Estimated by a model fitted to DFT

{"compound": "P4/mbm KAlF4(102) on R-3m Ca2AsI(10-14)", "method": "ML-r²SCAN+rVV10", "work of separation [J/m²]": 0.52}
{"compound": "cubic Fe(100) with an α-Pt2Si(101) overlayer", "method": "ML-r²SCAN+rVV10", "work of separation [J/m²]": 3.31}
{"compound": "Li(110) on PbO(001) (litharge structure)", "method": "ML-r²SCAN+rVV10", "remark": "this method failed a lab check: a work of adhesion's change between two substrates", "work of separation [J/m²]": 0.47}
{"compound": "Pcca BiGaO3(100) on Cmc21 Si2N2O(110)", "method": "ML-r²SCAN+rVV10", "work of separation [J/m²]": 2.51}
{"compound": "orthorhombic CaSO4(100) with a hexagonal Ti2InN(10-10) overlayer", "method": "ML-r²SCAN+rVV10", "remark": "this method failed a lab check: work of separation", "work of separation [J/m²]": 0.39}
{"compound": "rhombohedral NaScO2(0001) with a rhombohedral KLaO2(10-14) overlayer", "method": "ML-r²SCAN+rVV10", "work of separation [J/m²]": 0.68}
{"compound": "cubic RuS2(100) with a cubic TiIr3(100) overlayer", "method": "ML-r²SCAN+rVV10", "remark": "this method failed a lab check: work of separation", "work of separation [J/m²]": 3.49}
{"compound": "cubic SnTe(110) with a cubic SrHg(110) overlayer", "method": "ML-r²SCAN+rVV10", "remark": "this method failed a lab check: work of separation", "work of separation [J/m²]": 1.03}
{"compound": "D022 NbGa3(101) with an orthorhombic PtGe(011) overlayer", "method": "ML-r²SCAN+rVV10", "work of separation [J/m²]": 2.28}
{"compound": "cubic CuI(100) with a cubic BaSnO3(100) overlayer", "method": "ML-r²SCAN+rVV10", "work of separation [J/m²]": 0.84}
{"compound": "cubic Ir(100) with a CrB-type NiB(010) overlayer", "method": "ML-r²SCAN+rVV10", "work of separation [J/m²]": 4.37}
{"compound": "F-43m InP(110) on Cc Cu2SiS3(010)", "method": "ML-r²SCAN+rVV10", "work of separation [J/m²]": 0.54}
{"compound": "skutterudite IrSb3(110) with a B2 TiRe(110) overlayer", "method": "ML-r²SCAN+rVV10", "remark": "this method failed a lab check: work of separation", "work of separation [J/m²]": 3.13}
{"compound": "orthorhombic Ag5SbS4(010) with a cubic AlAs(110) overlayer", "method": "ML-r²SCAN+rVV10", "work of separation [J/m²]": 0.88}
{"compound": "tetragonal NbP(101) with an anti-ThCr2Si2-type La2BiO2(101) overlayer", "method": "ML-r²SCAN+rVV10", "work of separation [J/m²]": 1.73}
{"compound": "cubic YB6(110) with a cubic Co2MnGa(100) overlayer", "method": "ML-r²SCAN+rVV10", "work of separation [J/m²]": 4.15}
{"compound": "P63/mmc Zn(10-10) on R-3m NaYS2(10-11)", "method": "ML-r²SCAN+rVV10", "remark": "this method failed a lab check: work of separation", "work of separation [J/m²]": 0.58}
{"compound": "hexagonal Hf(10-11) with a hexagonal NbN(10-10) overlayer", "method": "ML-r²SCAN+rVV10", "work of separation [J/m²]": 4.12}
{"compound": "film of Ba(110) on B-terminated aluminium diboride-structured HfB2(0001)", "method": "ML-r²SCAN+rVV10", "remark": "this method has passed no lab check, and failed one on pairs that react", "work of separation [J/m²]": 3.14}
{"compound": "cubic CoSi2(110) with a cubic HoTl(111) overlayer", "method": "ML-r²SCAN+rVV10", "work of separation [J/m²]": 2.75}
{"compound": "cubic InP(110) with a bcc Cs(100) overlayer", "method": "ML-r²SCAN+rVV10", "remark": "this method failed a lab check: work of separation", "work of separation [J/m²]": 0.86}
{"compound": "tetragonal CoPt(101) with a hexagonal La10Si8O3(10-10) overlayer", "method": "ML-r²SCAN+rVV10", "work of separation [J/m²]": 3.12}
{"compound": "tetragonal Cu2ZnGeS4(001) with a perovskite YScO3(100) overlayer", "method": "ML-r²SCAN+rVV10", "work of separation [J/m²]": 0.73}
{"compound": "orthorhombic Ti6Ge5(010) with a tetragonal Hf5Te4(100) overlayer", "method": "ML-r²SCAN+rVV10", "work of separation [J/m²]": 1}